Approximate values: calculated results with some random noise added.

Evaluating the rigid work of separation for Pt3Zr on amorphous SiO2 (remark: a learned potential made the glass) with approximate DFT-r2SCAN gives 0.82 J m⁻².
Density functional theory with approximate DFT-HSE06 puts the E(solute at interface) − E(solute in bulk InP) for H_i at the In0.5Ga0.5As/InP(001) heterointerface (1.43×10¹⁴ atoms/cm²) at 0.00 eV.
The Eb(sol–vac) (attraction positive) obtained with approximate DFT-r2SCAN for W-vacancy-assisted migration of W-site Zr in bcc tungsten (#229) is about 0.20 eV.
The approximate DFT-HSE06 binding energy Eb for neutral defects (positive if bound) for Ge on Ga's site next to Ti on Ga's site in β-Ga2O3 (C2/m) is about -0.1 eV.
Our approximate DFT-HSE06 estimate of the migration barrier Em in the [0 1 0] direction for Mn migration by the interstitial mechanism in Al2O3 (C2/m, θ-phase, charge 0, unpaired electrons: 3) is about 0.2 eV.
The approximate r²SCAN+rVV10 with HSE06 band edges data give the band offset CBM(arsenene) − CBM(Sb2Te2Se) for the 2D heterostructure arsenene/Sb2Te2Se as about 0.95 eV.
The approximate DFT-r2SCAN E_seg per defect for a 2-fold supercell of a Σ19(331) grain boundary in rhodium with interstitial silicon at site 2, interstitial boron at site 3, and host atoms replaced by boron at the spacious site and by silicon at the compressed site is about -0.6 eV.
Next is F at the O position paired with S at the O position in monoclinic hafnium oxide (remark: a level of F_O–S_O may be missing), where approximate DFT-r2SCAN puts the metastable (4+/3+) thermodynamic transition level above the valence band edge at -0.02 eV.
The approximate PBE0 prediction for the (0/−) thermodynamic transition level above the valence band edge of In at the Ga position paired with a missing Ga atom in beta-gallium oxide (#12) (remark: In_Ga–v_Ga can rearrange into a lower defect) is 1.2 eV.
For Ag at the Zn position paired with Ga at the Zn position in wurtzite zinc oxide (#186), the binding energy Eb for (Ag_Zn–Ga_Zn)[+] from Ag_Zn[0] + Ga_Zn[+] (positive if bound) at the approximate DFT-HSE06 level of theory is -0.01 eV.
Modelling Sr at the Zr position paired with a F interstitial in monoclinic zirconia (remark: Sr_Zr–F_i(-1) can rearrange into a lower defect; the host may rearrange around Sr_Zr–F_i(-1); Sr_Zr–F_i can rearrange into a lower defect) with approximate DFT-HSE06, one finds that the metastable (−/2−) thermodynamic transition level below the conduction band edge is about 2.1 eV.
Checked the approximate DFT-r2SCAN segregation energy at the most favorable site for Y dissolved in Ir at 450 K and got -2.1 eV.
Within the approximate DFT-HSE06 approximation, the binding energy Eb for (Si_Al–v_Al)[4−] from Si_Al[−] + v_Al[3−] (positive if bound) for Si on Al's site next to a vacancy of Al in α-Al2O3 (R-3c) (remark: Si_Al–v_Al(-4) may not be converged; Si_Al–v_Al can rearrange into a lower defect; v_Al can rearrange into a lower defect) takes the value about -0.5 eV.
